Machine-learning estimates, not calculations

ML-hybrid DFT (HSE06) run on α-Al2O3 in R-3c, interstitial H next to interstitial Ni finished: E_b (Hᵢ[+] + Niᵢ[3+] -> (Hᵢ–Niᵢ)[4+], > 0 is attractive) = -1.22 eV